Estimated by a model fitted to DFT

cuprite copper(I) oxide, migration of the vanadium interstitial, net charge 0; surrogate HSE06 hybrid DFT; migration barrier: 0.7 eV
La2O3, +3 state of Ta_int, hexagonal; ML-r2SCAN; migration enthalpy: 1.92 eV
GeO2, mobile interstitial S in charge state -2, α-quartz; estimated r2SCAN; migration barrier: 0.48 eV
θ-Al2O3, mobile interstitial Mo, q = +3; ML-estimated r2SCAN; migration energy: 1.34 eV
fluorite CaF2, La_int in the +3 charge state; ML-estimated HSE06; migration barrier: 2.8 eV
BeO, interstitial In, q = +3, wurtzite; estimated r2SCAN; migration barrier: 1.97 eV
ZnSe (F-43m), Mo interstitial carrying total charge +4, zinc-blende; surrogate HSE06; activation energy for migration: 1.46 eV
MoS2, Te on interstitial sites with charge +2, bulk 2H; ML-r2SCAN; migration energy: 1.14 eV
Si3N4 (P63/m), interstitial Te atom, q = 0, β-phase; ML-estimated HSE06; migration energy: 0.26 eV
TiO2 (I41/amd), Co_i in the 0 charge state, anatase; ML-predicted r2SCAN; kinetic barrier to long-range diffusion: 0.62 eV
SiC, O substituting C and migrating via a C vacancy, q = -1, 3C; ML-estimated r2SCAN; migration barrier: 3.9 eV
GaN, Ag interstitial carrying total charge +1, wurtzite; ML-r2SCAN; migration energy: 0.79 eV
BAs (F-43m), migration of interstitial chromium, zinc-blende, charge +1; surrogate r2SCAN; migration barrier: 2.11 eV
Co, Y(Co) diffusing via V(Co), hcp; surrogate r2SCAN; activation energy for migration: 1.28 eV
Y2O3 (Ia-3), P migration by the vacancy mechanism, bixbyite, on O's site, paired with a vacancy of O, charge -1; ML-HSE06; kinetic barrier to long-range diffusion: 3.13 eV
zinc-blende GaSb, Zr substituting Ga and migrating via a Ga vacancy carrying total charge +2; estimated r2SCAN; long-range migration barrier: 1.79 eV
BN (P63/mmc), Pd on interstitial sites with charge +1, hexagonal; ML-predicted HSE06; migration barrier: 0.21 eV
Al, O_i, fcc; ML-r2SCAN; activation energy for migration: 0.96 eV
Ru, Cu_Ru–V_Ru complex, hcp; ML-predicted r2SCAN; energy barrier for diffusion (excluding formation): 2.07 eV
zinc-blende AlAs, Ca in interstitial configuration in the +2 charge state; estimated r2SCAN; migration enthalpy: 1.53 eV
SnO (P4/nmm), interstitial Ge atoms in charge state +2, tetragonal; estimated HSE06; hopping barrier for long-range diffusion: 0.99 eV
HfO2 (Pca21), migration of interstitial Ni, polar orthorhombic, charge +3; ML-HSE06; diffusion barrier: 2.92 eV
Nb, In substituting Nb and migrating via a Nb vacancy, bcc; ML-estimated r2SCAN; kinetic barrier to long-range diffusion: 1.04 eV
NiSi2 (Fm-3m), O migration by the vacancy mechanism, fluorite-type, on Si's site, paired with a vacancy of Si; ML-estimated r2SCAN; migration energy: 1.59 eV